Rough figures, taken from calculations and perturbed at random.

Within the approximate r²SCAN with hybrid band edges approximation, the CBO (Al2O3 − InSb) for the amorphous Al2O3/InSb interface (remark: a learned potential made the glass; this method failed its lab check) takes the value about 3.65 eV.
Checked the approximate r²SCAN with hybrid band edges CBO (Lu0.9Si0.1O1.55 − Ge) for amorphous Lu0.9Si0.1O1.55 on Ge (remark: a learned potential made the glass; this method failed its lab check) and got about 2.92 eV.
In this work, the n-SBH for a Pt/Ga2AsSb(001) Schottky contact (remark: this method failed a lab check: a barrier's change between two contacts on one III–V crystal; this method failed a lab check: a barrier's change between two nitrides or other such compounds on Si or Ge) at the approximate r²SCAN with HSE06 band edges level is 0.4 eV.
Q: What is the approximate r²SCAN+rVV10 with HSE06 band edges n-SBH for the Pt(111)–1L MoSe2 interface (remark: this method failed a lab check: a barrier's change between two contacts, against spectra)? A: about 1.17 eV.
Approximate r²SCAN with HSE06 band edges n-SBH for a Zr5Si3/Si(111) Schottky contact, with segregated Sn (remark: this method failed its lab check): 0.34 eV.
Evaluating the n-SBH for a Ti2AlN/Ge(110) Schottky contact (remark: this method failed its lab check) with approximate r²SCAN with HSE06 band edges gives about 0.04 eV.
Within approximate r²SCAN with HSE06 band edges, the n-SBH for a LaC2/In2AsP(001) Schottky contact (remark: this method failed its lab check) comes to 0.26 eV.
[approximate r²SCAN with hybrid band edges] The CBO (Nb0.8Al0.2O2.3 − GaN) for the amorphous Nb0.8Al0.2O2.3/GaN interface (remark: a learned potential made the glass; this method failed a lab check: barrier for electrons) is about 0.70 eV.
We consider P-6m2 TaN(10-11) on P21/m Y2S3(10-1) (remark: this method failed a lab check: a barrier's change between two metals on one substrate), for which the approximate r²SCAN+rVV10 with HSE06 band edges n-SBH is about 0.17 eV.
Entry for P63/mmc Ti3Al(0001) on P-3m1 ZrSe2(0001) (remark: this method failed a lab check: a barrier's change between two metals on one substrate): approximate r²SCAN+rVV10 with HSE06 band edges n-SBH = 0.42 eV.
Applied to a ReSi/Si(111) Schottky contact, approximate r²SCAN with HSE06 band edges gives the n-SBH as 0.5 eV.
The approximate r²SCAN+rVV10 with HSE06 band edges data give the n-SBH for Pt(111) on ZnTiO3(10−14) (ilmenite structure) as 2.18 eV.
The approximate r²SCAN with HSE06 band edges data give the n-SBH for a HfB2/6H-SiC(0001) Schottky contact (remark: this method failed its lab check) as about 1.03 eV.
The table lists the approximate r²SCAN+rVV10 with HSE06 band edges n-SBH for Pm-3m ThRh3(110) on I4/mmm Bi2O2Te(103) (remark: this method failed a lab check: a barrier's change between two metals on one substrate) as about 0.02 eV.
[approximate r²SCAN+rVV10 with HSE06 band edges] The n-SBH for Cmcm TiSi2(010) on Ibam Ba2ZnBi2(010) (remark: this method failed a lab check: a barrier's change between two metals on one substrate) is 0.5 eV.
